TaN(100)–ML PbI2 interface / ML-r2SCAN+rVV10 / rigid work of separation 1.7 J/m²
monolayer ZrNCl on VN(100) / ML-r2SCAN+rVV10 / rigid work of separation 0.5 J/m²
W(100)–ML WSe2 interface / ML-r2SCAN+rVV10 / rigid work of separation 1.6 J/m²
monolayer arsenene on CoSi2(111) / ML-r2SCAN+rVV10 / rigid work of separation 0.8 J/m²
Cr(100)–ML Bi2Se3 interface / ML-r2SCAN+rVV10 / rigid work of separation 5.6 J/m²
monolayer BiOCl on Ti2CCl2 / ML-r2SCAN+rVV10 / rigid work of separation 0.2 J/m²
In(001)–ML WSSe (Se side down) interface / ML-r2SCAN+rVV10 / rigid work of separation 0.4 J/m²
AuIn2(111)–ML PtSe2 interface / ML-r2SCAN+rVV10 / rigid work of separation 0.6 J/m²